* trigonal Ge₂Sb₂Te₅ (0001)/cubic ZnSe (110): ML-r2SCAN+rVV10 (remark: this method failed a lab check) work of separation 0.27 J/m²
* hexagonal NbB₂ (0001)/rhombohedral RbLuSe₂ (0001): ML-r2SCAN+rVV10 (remark: this method failed a lab check) work of separation 0.46 J/m²
* I41/amd MoB(001) on Fm-3m TbTe(100): ML-r2SCAN+rVV10 (remark: this method failed a lab check) work of separation 1.94 J/m²
* P-3m1 HfS2(0001) on Pna21 ZnSiN2(100): ML-r2SCAN+rVV10 (remark: this method failed a lab check) work of separation 0.42 J/m²